Machine-learned estimates follow: all values approximate what the named method would give, and none is a calculation or measurement. Some random noise has been added.

The short answer is that the ML-estimated r2SCAN work of separation for NiAl(110) on K-ended KMgF3(001) (cubic perovskite structure) with a sheet density of 5.3e14 C atoms per cm² between them (remark: not checked against measurements) is 0.4 J/m2.
Checked the ML-estimated r2SCAN relaxed work of adhesion for Pb(001) in contact with TaSi2(11-21) (C40 structure) across an interface containing N at an areal density of 12.2 nm^-2 (remark: not checked against measurements) and got 0.24 J/m².
Entry for the Zn3MgV cluster in Ge (remark: all defects neutral): ML-estimated HSE06 overall binding energy = about 3.5 eV.
System: the Mo3Si (A15)/Si(110) interface with a single Sc interstitial (remark: an idealized interface); functional: ML-estimated r2SCAN; segregation energy per atom (most stable interface position minus a position inside the semiconductor): -2.61 eV.
In ML-estimated HSE06, the binding energy (separated minus paired, all defects neutral) associated with Li substituting for Si and an interstitial Cu atom in adjacent positions in the Si (Fd-3m) lattice is 3.5 eV.
For the 1NN complex of one Br atom in place of a host S atom with Cl substituting for S in monolayer WS2, the binding energy (drop in energy from two distant neutral defects to one neutral pair) at the ML-estimated HSE06 level of theory is about 0.8 eV.
The ML-estimated HSE06 result for the binding energy of Zr occupying one Ga site and the Hf-on-Ga substitution side by side in zinc-blende GaAs (remark: all defects neutral) is 0.5 eV.
The ML-estimated r2SCAN+rVV10 value of the impurity-modified work of separation for the interface between Ru(0001) and molybdite-type MoO3(100) containing 13.9 H atoms per square nanometre (remark: this method failed a lab check: a work of adhesion's change between two substrates) is 0.4 J/m2.
Estimated binding energy (energy released when two neutral defects form a neutral pair) for the nearest-neighbour configuration of Pd on the Ge sublattice and Na occupying one Si site in SiGe (F-43m) (ML-estimated HSE06): 1.58 eV.
For the complex binding energy (sum of the two neutral formation energies minus that of the neutral pair) for a defect pair in zinc-blende AlAs with the Hf interstitial next to one O atom in an interstitial position, the ML-estimated HSE06 value is 2.3 eV.
Entry for an extra F atom between lattice sites at the plane of contact between TaN and Ge(111) (remark: an idealized interface): ML-estimated r2SCAN segregation energy per atom (most stable interface position minus a position inside the semiconductor) = about -0.53 eV.
The ML-estimated r2SCAN+rVV10 prediction for the work of separation after relaxation of Ir(111) on rutile-type RuO2(110) with 2.6 atoms of F per square nanometre trapped beneath the film (remark: this method has passed no lab check, and failed one on pairs that react) is 1.8 J/m².
With exchange and correlation described by ML-estimated r2SCAN, the interface segregation energy (lowest-energy interface site minus semiconductor bulk site) for the ZrGe2/SiGe(110) interface with Bi on a host lattice site (remark: an idealized interface) is -1.3 eV.
With exchange and correlation described by ML-estimated HSE06, the cluster binding energy (isolated neutral vacancy and dopants minus the neutral cluster) for a vacancy with three Ga and one Bi on neighbouring lattice sites in Si (Fd-3m) is about 6.1 eV.
The ML-estimated r2SCAN+rVV10 number for the relaxed work of separation of TiSi-ended Ti5Si3(0001) (Mn5Si3 structure) coated with TiAl(101), with a sheet density of 1.1e15 S atoms per cm² at the boundary (remark: this method has passed no lab check, and failed one on pairs that react) is about 1.6 J/m2.
The entry for one Ta atom in an interstitial position at the junction of amorphous Y2Zr2O7 and Si3Ge(001) (remark: an idealized interface; a learned potential made the glass) records the ML-estimated r2SCAN interfacial segregation energy (energy at the preferred interface site, taking the semiconductor interior as zero) as 0.0 eV.
Question: For the amorphous La0.8Si0.2O1.6/Si(001) heterointerface hosting an extra Mn atom between lattice sites (remark: an idealized interface; a learned potential made the glass), what is the interfacial segregation energy in ML-estimated r2SCAN? Answer: about -0.4 eV.
